Estimates, from a fitted model

# ML-estimated elastic constant c12 [GPa]; ML-estimated Debye temperature θ_D [K]
GaRh2F9 15 371
LiBCl4 5.3 190
Ta0.6Mo2.4 160 409
rubidium lead fluoride 19 196
AlCu4Au4 130 222
Zr0.99V0.01C0.94 100 704
LuAl3GeC4 110 548
cubic Mo0.95Ti0.05 (Fm-3m) 160 449
europium disilicate 78 429
RhBr3 17 164
Ag3As3Cs2H20 11 193
Co0.94Pd0.06 150 439
Fe0.5Mn0.5 90 448
rhombohedral Nb7.81Co5.19 (R-3m) 140 371
Nb3In7 73 278
Li0.94K0.06Br 17 248